Estimates for ideal, clean interfaces

compound  theory  remark  interfacial work of separation [J/m2]
lithium(110) (Im-3m)/lead chlorofluoride (001) (P4/nmm)  surrogate r2SCAN+rVV10  this method failed a lab check: work of separation  1.01
thorium mononitride (100) (Fm-3m)/aluminum arsenide (100) (F-43m)  surrogate r2SCAN+rVV10  this method failed a lab check: work of separation  1.86
platinum(110) (Fm-3m)/titanium nitride (100) (Fm-3m)  surrogate r2SCAN+rVV10  -  2.81
KSnAs(10-10) (P6_3mc)/Ba2ZrO4(001) (I4/mmm)  surrogate r2SCAN+rVV10  -  0.71
magnesium titanate (0001) (R-3)/zinc metatitanate (0001) (R-3)  surrogate r2SCAN+rVV10  -  2.48
potassium(110)/gallium oxide (100) (β-gallia structure) interface  surrogate r2SCAN+rVV10  this method failed a lab check: a work of adhesion's change between two substrates  0.77
hafnium pentatelluride (010) (Cmcm)/ytterbium disilicide (11-20) (P6/mmm)  surrogate r2SCAN+rVV10  -  0.55
Fm-3m NbN(100) on Pmn21 Te2SO7(010)  surrogate r2SCAN+rVV10  this method failed a lab check: work of separation  0.9
I4/mmm SrO2(001) on R-3c InF3(10-14)  surrogate r2SCAN+rVV10  -  0.82
Pm-3m LaPd3(100) on P-3m1 Ba3MgNb2O9(10-12)  surrogate r2SCAN+rVV10  this method failed a lab check: work of separation  1.32
Cu3Au(111) on W5Si3(101) (W5Si3 structure)  surrogate r2SCAN+rVV10  this method has passed no lab check, and failed one on pairs that react  3.39
nickel subsulfide (01-12) (R32)/LaMg(100) (Pm-3m)  surrogate r2SCAN+rVV10  -  3.36
P6/mmm NbB2(10-11) on P63/mmc WB2(0001)  surrogate r2SCAN+rVV10  -  4.71
rhodium(III) oxide (010) (Pbcn)/dysprosium oxide (110) (Ia-3)  surrogate r2SCAN+rVV10  -  1.92
ruthenium aluminide (110) (Pm-3m)/Hf3Te2(001) (I4/mmm)  surrogate r2SCAN+rVV10  -  1.1
tungsten diselenide (0001) (P6_3/mmc)/beryllium sulfide (111)B (F-43m)  surrogate r2SCAN+rVV10  -  0.51
P4/mmm TiAlN2(001) [rock salt (100)] on R3c LiTaO3(11-20)  surrogate r2SCAN+rVV10  this method failed a lab check: work of separation  2.7
molybdenum(110) (Im-3m)/digallium pentatelluride (100) (I4/m)  surrogate r2SCAN+rVV10  this method failed a lab check: work of separation  2.47
tetrairon nitride (100) (Pm-3m)/chromium monoboride (111) (Cmcm)  surrogate r2SCAN+rVV10  -  5.02
cobalt monogermanide (100) (C2/m)/lithium phosphide (0001) (P6_3/mmc)  surrogate r2SCAN+rVV10  this method failed a lab check: work of separation  1.4
gold(100) (Fm-3m)/ZrRu(111) (Pm-3m)  surrogate r2SCAN+rVV10  -  3.34
titanium cobalt antimonide (110) (F-43m)/copper gallium oxide (11-20) (R-3m)  surrogate r2SCAN+rVV10  -  1.63
MgAu(110) (Pm-3m)/YCuS2(100) (Pnma)  surrogate r2SCAN+rVV10  this method failed a lab check: work of separation  0.8
P-6m2 MoP(0001) on Fm-3m BaSe(100)  surrogate r2SCAN+rVV10  this method failed a lab check: work of separation  1.5